ML estimates for known or invented materials (not calculations).

| Formula | Functional | Potential step due to the interface dipole [eV] |
|---|---|---|
| I41/amd Mg2NF(001) on Imma SiB3(110) | ML-r2SCAN+rVV10 | -1.78 |
| P213 PtAl(111) on Pm-3m SrTiO3(110) | ML-r2SCAN+rVV10 | 0.61 |
| P-1 Ca2V2O7(101) on Fd-3m Ge(111) | ML-r2SCAN+rVV10 | -0.96 |
| Pm-3m NdCd(100) on P63/mmc ScN(0001) | ML-r2SCAN+rVV10 | -0.10 |
| fcc Pt(111) on brownmillerite Ba2In2O5(100) | ML-r2SCAN+rVV10 | 0.80 |
| orthorhombic Ca2Ge(100) on rhombohedral NaLuS2(10-14) | ML-r2SCAN+rVV10 | -0.41 |
| monoclinic HfZrO4(001) [ferroelectric hafnia (100)] on tetragonal CaMoO4(112) | ML-r2SCAN+rVV10 | 0.63 |
| orthorhombic Mg2SiO4(101) on cubic BaTe(100) | ML-r2SCAN+rVV10 | -0.79 |
| cubic CsBr(110) on tetragonal Li2CN2(101) | ML-r2SCAN+rVV10 | -0.32 |
| rhombohedral Sr2NI(0001) on cubic CrN(100) | ML-r2SCAN+rVV10 | -0.18 |
| trigonal SrMg2N2(0001) on monoclinic V2O5(001) | ML-r2SCAN+rVV10 | -3.86 |
| tetragonal HfO2(101) on thortveitite-type In2Si2O7(010) | ML-r2SCAN+rVV10 | 0.69 |